Estimates, from a fitted model

# ML-estimated room-temperature thermal conductivity [W/m·K]; ML-estimated Debye temperature [K]; ML-estimated formation enthalpy per atom [eV/atom]; ML-estimated isotropic shear modulus [GPa]
SrGe2N3 is 7.9, 480, -0.62, 74
Sr9Al6GaP13 is 1.95, 330, -1.12, 32.4
DyMg2Pd9 is 38.8, 280, -0.56, 51
tetragonal ordered In0.5Al0.5La (space group No. 122) is 3.48, 210, -0.54, 25.8
Rb2WF6 is 1.71, 220, -2.90, 13.8
AgNb(AsO4)2 is 1.94, 340, -1.66, 34.0
Mg3Si2Te6 is 1.94, 190, -0.66, 16.6
Ba8Ge3Sb5 is 0.73, 180, -0.97, 17.4
Sr2Hf2Ga2S9 is 1.25, 260, -1.68, 24.7
AgBr0.95I0.05 is 0.62, 150, -0.50, 8.9
ZnSnP0.9As1.1 is 3.43, 310, -0.27, 36.1
BaMg(GeO3)2 is 2.66, 410, -2.57, 44.8
Sr0.07Pb0.93Se is 1.27, 170, -0.59, 26.2
HfAgGe0.94Sn0.06 is 9.2, 290, -0.45, 61
Cr3As4 is 3.30, 360, -0.28, 62
Er2Zr2O7 (space group Fd-3m) is 1.88, 510, -3.84, 92
YGaPd is 14.5, 250, -0.91, 31.6
V2GeO7 is 4.24, 440, -2.18, 37.4
Nd2SiSe5 is 0.97, 240, -1.58, 28.2
Sc2SnS5 is 2.31, 330, -1.56, 31.3
Gd2.98Sr0.02Bi5O12 (space group Ia-3d) is 1.49, 290, -2.23, 42.0
Cd3Sb3Y is 1.68, 200, -0.40, 22.2
Cd0.02Ca0.98O (space group Fm-3m) is 16.4, 630, -3.25, 78
Ca2YbBi2 is 1.64, 180, -1.02, 23.5